Approximate values from a learned model (not calculations):

1. Ca₂Hf₂Zn₂PdPt [P4/mmm]: ML-r2SCAN predicted energy gap including spin-orbit interaction 0.00 eV
2. BaLa₂O₄ [P2/m]: ML-HSE06 predicted energy gap including spin-orbit interaction 4.17 eV
3. Sr2YAg5S6 [C2/m]: ML-GW (G0W0 from r2SCAN) predicted energy gap including spin-orbit interaction 2.39 eV
4. RbGeSbBr6 [P312]: ML-r2SCAN+rVV10 predicted energy gap including spin-orbit interaction 2.59 eV